| Formula | Space group | System | Method | Remark | Transition level above valence band (0/-1) [eV] |
|---|---|---|---|---|---|
| Ba4Hf3O10 | I4/mmm | Nb dopant on a Hf site | ML-HSE06 hybrid DFT | further charges may be stable | 4.47 |
| BaSnS3 | Pnma | interstitial H | ML-DD-RSH-CAM | further charges may be stable | 1.99 |